# Properties predicted by machine learning for possibly hypothetical materials (not first-principles results)

amorphous Sc2O3–TiO2–ZrO2 (32.5 mol% Sc2O3, 49 mol% TiO2, 18.5 mol% ZrO2) / ML-r2SCAN+rVV10 (remark: a learned potential made the glass) / Young's modulus: 134 GPa
tetragonal Sr2Bi2S5 (space group I4_1/a, no. 88) / ML-r2SCAN+rVV10 / electron effective mass m*: 0.47 m₀